The following values are all machine-learning estimates of the named functional's results, rather than calculations or measurements. Some random noise has been added.

Checked the ML-estimated r2SCAN work of separation after relaxation for W(110) on V2C(111) (ζ-Fe2N structure) with O at a dose of 9.0e14 cm^-2 where the two meet (remark: not checked against measurements) and got about 2.0 J/m².
The ML-estimated r2SCAN prediction for the work of separation after relaxation of the Cu(111)-on-ZrO2-ended cubic perovskite-type BaZrO3(001) interface carrying 10.4 atoms/nm² of F (remark: not checked against measurements) is 0.84 J/m².
Method: ML-estimated r2SCAN; property: work of adhesion (energy per area to part the interface into relaxed surfaces, leaving the impurity where the energy is lower); structure: the Ta(110)/rhombohedral trifluoride-type AlF3(10-10) interface with 8.3 S atoms per square nanometre (remark: not checked against measurements); value: about 0.2 J/m2.
When Cu(111)/Ga2O3(100) (β-gallia structure) with an amount of B equivalent to 1/3 ML between film and substrate (remark: this method failed a lab check: a work of adhesion's change between two substrates) is treated with ML-estimated r2SCAN+rVV10, the impurity-modified work of separation is 1.35 J/m2.
For the interface between Sc(0001) and TiSi-ended Ti5Si3(0001) (Mn5Si3 structure) containing O at a coverage of 1.12 ML (remark: this method has passed no lab check, and failed one on pairs that react), the ML-estimated r2SCAN+rVV10 relaxed separation work is about 2.1 J/m².
